Rough figures, taken from calculations and perturbed at random

- monoclinic HfO2, nearest-neighbor pair of a hafnium vacancy and titanium in place of one hafnium atom: approximate HSE06 (remark: the host may rearrange around Ti_Hf–v_Hf(0); the host may rearrange around Ti_Hf–v_Hf(-1); Ti_Hf–v_Hf can rearrange into a lower defect) ε(0/-1) − E_V 1.91 eV
- 4H-SiC, F on C's site next to interstitial N: approximate HSE06 (remark: F_C–N_i(+2) can rearrange into a lower defect; F_C–N_i can rearrange into a lower defect) transition level below conduction band (+2/+1) 3.11 eV
- Hf0.5Zr0.5O2 in hafnia's polar orthorhombic form, with Hf and Zr in alternate (001) planes, nearest-neighbor pair of a vacant O site and F at an O site: approximate HSE06 transition level for +2/+1 relative to the VBM 3.79 eV
- theta-Al2O3 (C2/m), nearest-neighbor pair of a Si_Al substitution and a nitrogen atom occupying an oxygen site: approximate HSE06 +1/0 thermodynamic level (from VBM) 1.67 eV